Estimated by a model fitted to DFT

I41md TaP(101) on Pm-3m NiAl(110) by ML-r²SCAN+rVV10 → W_sep 2.84 J/m2
Pm-3m Cu3Au(100) on P63/mmc Os(0001) by ML-r²SCAN+rVV10 → W_sep 4.33 J/m2
Fm-3m PtSn2(110) on Pm-3m KMgF3(110) by ML-r²SCAN+rVV10 (remark: this method failed a lab check: work of separation) → W_sep 0.35 J/m2
Fm-3m NdTe(100) on Pm-3m PrHg(111) by ML-r²SCAN+rVV10 → W_sep 1.31 J/m2
P4/mmm MnAl(001) on Pna21 BiInO3(110) by ML-r²SCAN+rVV10 (remark: this method failed a lab check: work of separation) → W_sep 2.28 J/m2
Fm-3m ZrB12(110) on Fm-3m Cs2ZrCl6(110) by ML-r²SCAN+rVV10 (remark: this method failed a lab check: work of separation) → W_sep 0.46 J/m2
P63/m PrBr3(10-10) on P3121 BeF2(10-10) by ML-r²SCAN+rVV10 → W_sep 0.54 J/m2
P63/mmc PtSn(10-10) on Pm-3m CoGa(110) by ML-r²SCAN+rVV10 → W_sep 2.07 J/m2
Pmmn TaNi3(001) on Fm-3m Co(111) by ML-r²SCAN+rVV10 → W_sep 4.63 J/m2
I4/mmm Mn2Au(103) on Fm-3m Pt(110) by ML-r²SCAN+rVV10 → W_sep 4.18 J/m2
Pbam Ru5Si3(010) on Pm-3m TiIr3(110) by ML-r²SCAN+rVV10 → W_sep 6.24 J/m2
Fm-3m Xe(110) on Fd-3m Ca2Nb2O7(110) by ML-r²SCAN+rVV10 → W_sep 0.16 J/m2
I-42m Cu2ZnSiTe4(001) on F-43m GaSb(100) by ML-r²SCAN+rVV10 → W_sep 1.28 J/m2
Pm-3m ErMg(111) on I4/mmm NbPd3(001) by ML-r²SCAN+rVV10 → W_sep 3.63 J/m2
P63mc MgTe(10-10) on P3121 Se(10-10) by ML-r²SCAN+rVV10 → W_sep 0.26 J/m2
P-4m2 AlGaAs2(100) [zincblende (110)] on C2/m Gd3BiO3(100) by ML-r²SCAN+rVV10 → W_sep 1.44 J/m2
P-62m Pd2Si(11-21) on C2/m NbSb2(10-1) by ML-r²SCAN+rVV10 → W_sep 1.64 J/m2
W(110) on C40-structured NbSi2(11−21) by ML-r²SCAN+rVV10 (remark: this method has passed no lab check, and failed one on pairs that react) → W_sep 4.62 J/m2
I-42m Zr3GeO8(001) on I41/a CaWO4(001) by ML-r²SCAN+rVV10 → W_sep 2.33 J/m2
Os(0001) on N-ended Ti3AlN(001) (antiperovskite structure) by ML-r²SCAN+rVV10 (remark: this method has passed no lab check, and failed one on pairs that react) → W_sep 4.49 J/m2
Pm-3m SmRh(110) on Pnnm FeSe2(101) by ML-r²SCAN+rVV10 (remark: this method failed a lab check: work of separation) → W_sep 2.13 J/m2
Fm-3m HfN(100) on Pnma NiGe(101) by ML-r²SCAN+rVV10 → W_sep 2.8 J/m2
P63/mmc Ti2GaN(0001) on I4/mmm Bi2O2Te(103) by ML-r²SCAN+rVV10 (remark: this method failed a lab check: work of separation) → W_sep 3.65 J/m2
P4/nmm HfSiS(001) on Fm-3m VH2(110) by ML-r²SCAN+rVV10 → W_sep 1.14 J/m2